Machine-learning estimates, not calculations

{"compound": "TaN(10-10) [P-6m2] on TiB(001)", "method": "ML-r²SCAN+rVV10", "work per unit area to separate the interface into two free surfaces [J m⁻²]": 2.79}
{"compound": "Zr(0001) on ScAs(100)", "method": "ML-r²SCAN+rVV10", "work per unit area to separate the interface into two free surfaces [J m⁻²]": 2.67}